ML estimates for possibly hypothetical materials (not simulated directly):

According to ML-r2SCAN+rVV10, melt-quenched amorphous Se0.59Sb0.26Ba0.11Ag0.04 (remark: a learned potential made the glass) has a dens. of 5.3 g cm⁻³.
At the ML-r2SCAN meta-GGA level, tetragonal tungsten silicide WSi3 (I4/mmm, tetragonal) shows an αV/3 at 300 K of 7 ppm/K.
At the ML-r2SCAN meta-GGA level, the (0001) face of trigonal sodium indium arsenide NaIn4As3 (P-3m1, trigonal) shows a surface energy σ of 0.3 J/m².
At the ML-r2SCAN meta-GGA level, rhombohedral LiGeTa2O6 (R3m, rhombohedral) shows a formation energy of -2.5 eV per atom.
According to ML-r2SCAN+U and HSE06, rhombohedral Y(HCO2)3 (R3m, rhombohedral) has a static relative permittivity of 7.
According to ML-r2SCAN meta-GGA, Nb2AlC/ZnS(001) has an interfacial energy σ of 0.0 J/m².
At the ML-r2SCAN meta-GGA level, cubic ordered Mg0.75Cd0.25O (Pm-3m, cubic) shows a r2SCAN-calculated ε_inf of 3.7.
At the ML-HSE06 hybrid DFT level, the Mg_In defect in hexagonal strontium indium oxide SrIn2O4 (P6_3, hexagonal) (remark: further charges may be stable) shows an acceptor ionization energy (0/-) of 0.9 eV.
According to ML-r2SCAN meta-GGA, rhombohedral lanthanum palladium phosphide LaPd8P4 (R3, rhombohedral) has a Drude plasma frequency of 2.5 eV.
According to ML-HSEsol, tetragonal rubidium mercury tin sulfide Rb2HgSnS4 (I-42m, tetragonal) has a static relative permittivity of 9.
According to ML-r2SCAN meta-GGA, amorphous Mo66Ti15Zr13Hf6 (remark: a learned potential made the glass) has a formation energy per atom of 0.2 eV per atom.
At the ML-HSE06 hybrid DFT level, monoclinic K14Al7Ag7BPF48 (Cm, monoclinic) shows a predicted band gap of 3.2 eV.
According to ML-r2SCAN meta-GGA, the (110) face of monoclinic FeSi16C15 (Cm, monoclinic) has an ionisation energy of 5.0 eV.
At the ML-r2SCAN meta-GGA level, the (01-12) face of rhombohedral Ac3SbSe3 (R3c, rhombohedral) shows a surface energy σ of 0.7 J/m².
At the ML-HSE06 with spin–orbit coupling level, the GaP–GaAsSb (31.25% Sb) heterointerface, pseudomorphic on GaAs0.1875P0.8125(001) (remark: this method failed a lab check) shows a barrier height for electrons going from GaP to GaAs0.6875Sb0.3125 of -0.1 eV.
At the ML-r2SCAN meta-GGA level, MgHfO2(OH)2 (P-1) shows a formation energy of -2.6 eV per atom.
According to ML-r2SCAN+rVV10 with HSE06 band edges, the monoclinic Bi2O3(010)/rhombohedral InSe(0001) heterojunction, coincidence cell 2 has a barrier height for holes going from Bi2O3 to InSe of -0.1 eV.
At the ML-r2SCAN+rVV10 level, PdSe2 monolayer supported on ZrC(100) shows an ideal work of separation (unrelaxed) of 1.3 J/m².
According to ML-r2SCAN+rVV10, tetragonal Mg2ZnOSe2 (I-42d, tetragonal) has an effective hole mass of 1.2 mₑ.
According to an ML model of a learned potential, melt-quenched amorphous Te0.47Ge0.23Si0.15Se0.15 has a dens. of 4.6 g cm⁻³.
According to ML-r2SCAN meta-GGA, Mo3Lu on amorphous HfSiO4 (remark: a learned potential made the glass) has a work of separation W_sep without relaxation of 2.3 J/m².
At the ML-r2SCAN meta-GGA level, NiSi/GaSb(110) shows an interfacial energy σ of 1.1 J/m².
According to ML-r2SCAN meta-GGA, monoclinic zirconium manganese nickel antimonide Zr2MnNi4Sb3 (P2/m, monoclinic) has a shear modulus μ of 50 GPa.
According to ML-r2SCAN meta-GGA, the V_Ru^{0} defect in orthorhombic Ru5Cu intermetallic (Cmmm, orthorhombic) (ruthenium-rich environment) has an energy of formation of 1.7 eV.
According to ML-r2SCAN+rVV10, the NbMnSe3 bilayer (remark: this method failed a lab check) has a work of separation W_sep of 0.35 J/m².
According to ML-r2SCAN meta-GGA, a FeW gate on SiO2 (remark: a learned potential made the glass; this method failed a lab check) has a WF_eff of 4.2 eV.
At the ML-HSE06 hybrid DFT level, Si vacancy in Pa4V2Si3Au6S21 (P31m) (remark: further charges may be stable) shows an acceptor ionization energy (0/-) of 0.7 eV.
According to ML-r2SCAN meta-GGA, melt-quenched amorphous silicon calcium boron oxynitride (Si0.86Ca0.08B0.06O0.906N0.656) (remark: a learned potential made the glass) has a static relative permittivity εr of 6.4.
According to ML-r2SCAN+rVV10, P213 ZrOS(110) on I4/mcm SrS2(112), fit 3 (remark: this method failed a lab check) has a W_sep of 1.1 J/m².
At the ML-r2SCAN meta-GGA level, a solid solution of chlorine in aluminum at a temperature of 450 K shows a GB segregation free energy of -1.4 eV.
At the ML-r2SCAN meta-GGA level, the (01-1) surface of NaBa3Gd4Ti3Ta4NbO28 (P1) shows a surface energy σ of 1.1 J/m².
According to ML-r2SCAN with HSE06's shift, melt-quenched amorphous silicon boron oxynitride (Si0.73B0.27O0.59N0.85) (remark: a learned potential made the glass; this method failed a lab check) has a predicted Tauc gap of 4.9 eV.